Calculated results with some random noise added

CuAu-I ordered InGaAs2 in P-4m2, first-neighbour pair formed by substitutional Be on the Ga site and a single Si atom replacing In, an ordered alloy
functional: approximate HSE06
association energy for Be_Ga(-1) + Si_In(+1) → Be_Ga–Si_In(0): -0.08 eV

GeO2 in P3121, Mo_i^+2, α-quartz, unpaired electrons: 2
functional: approximate HSE06
migration barrier (along [0 0 1]): 1.46 eV